Estimated by a model fitted to DFT

When Ni on Si's site next to P on Si's site in 4H-SiC in P63mc is calculated with ML-predicted DFT-HSE06, the binding energy of the complex for Ni$_{Si}^{×}$ + P$_{Si}^{•}$ → (Ni$_{Si}$–P$_{Si}$)$^{•}$ (positive if bound) is 0.07 eV. We ran ML-estimated DFT-r2SCAN on diffusion of interstitial F in α-quartz silica (q = +1) and found that its migration barrier is 1.09 eV. When the Al$_{In}$–Ca$_{In}$ center in bixbyite indium oxide in Ia$\bar{3}$ is calculated with ML-DFT-HSE06, the binding energy of the complex for E$_F$ at the CBM (positive if bound) is 0.06 eV. We ran estimated DFT-HSE06 on the Be$_{Hf}$–Nb$_{Hf}$ center in monoclinic hafnium oxide and found that its binding energy of the complex for Be$_{Hf}$′′ + Nb$_{Hf}^{×}$ → (Be$_{Hf}$–Nb$_{Hf}$)′′ (positive if bound) is 0.22 eV. When F on N's site next to interstitial O in wurtzite GaN in P63mc is calculated with ML-estimated DFT-HSE06 (remark: shallow levels aren't counted), the charge-state transition level (2+/0) referenced to the VBM is 0.79 eV. We ran surrogate DFT-HSE06 on the Li$_{Mg}$–Y$_{Mg}$ center in magnesium oxide in Fm$\bar{3}$m (remark: shallow levels aren't counted) and found that its charge-state transition level (+/0) referenced to the VBM is 0.05 eV. We ran ML-DFT-HSE06 on the Ta$_{Zr}$–Ta$_{Zr}$ center in m-zirconia and found that its binding energy of the complex for Ta$_{Zr}^{×}$ + Ta$_{Zr}^{×}$ → (Ta$_{Zr}$–Ta$_{Zr}$)$^{×}$ (positive if bound) is 0.16 eV. When the Li$_{Al}$–Sn$_{Al}$ center in wurtzite aluminum nitride is calculated with surrogate DFT-HSE06, the binding energy of the complex for E$_F$ at midgap (positive if bound) is 1.21 eV. We ran ML-estimated DFT-HSE06 on interstitial Al next to interstitial Mn in theta-Al2O3 in C2/m and found that its binding energy of the complex for neutral pair from neutral constituents (positive if bound) is 1.75 eV. When the Al$_{Si}$–V$_{Hf}$ center in zircon-type hafnium silicate is calculated with estimated DFT-HSE06 (remark: shallow levels aren't counted), the charge-state transition level (0/−) referenced to the VBM is 1.38 eV. We ran estimated DFT-HSE06 on the Fe$_{Ga}$–Hf$_{Ga}$ center in β-gallium oxide and found that its binding energy of the complex for Fe$_{Ga}$′ + Hf$_{Ga}^{•}$ → (Fe$_{Ga}$–Hf$_{Ga}$)$^{×}$ (positive if bound) is 0.61 eV. We ran ML-predicted DFT-HSE06 on Y on Ga's site next to interstitial Ni in zinc-blende GaAs in F-43m and found that its binding energy of the complex for E$_F$ at midgap (positive if bound) is 0.16 eV. We ran surrogate DFT-HSE06 on the Li$_{B}$–Nb$_{B}$ center in c-boron nitride (remark: shallow levels aren't counted) and found that its charge-state transition level (2+/+) under the CBM is 5.58 eV. When Te on Si's site next to interstitial Mn in diamond cubic Si in Fd-3m is calculated with estimated DFT-HSE06 (remark: shallow levels aren't counted), the charge-state transition level (+/0) under the CBM is 0.01 eV. We ran ML-estimated DFT-HSE06 on Ag on Ge's site next to interstitial Cl in rutile GeO2 in P42/mnm and found that its binding energy of the complex for neutral pair from neutral constituents (positive if bound) is 4.37 eV. When the Sn$_{Ga}$–In$_{i}$ center in IGZO in P2/m (alloy with ordered site occupancy) is calculated with ML-estimated DFT-HSE06 (remark: shallow levels aren't counted), the charge-state transition level (2+/+) referenced to the VBM is 2.88 eV. When Ru migration by the interstitial mechanism in ZnO in P63mc (wurtzite, charge +3) is calculated with ML-predicted DFT-r2SCAN, the migration barrier is 1.26 eV.